- bilayer of CuSi₂S₂O₆F₆: ML-r²SCAN+rVV10 (remark: this method failed a lab check) separation energy per unit area 0.21 J/m^2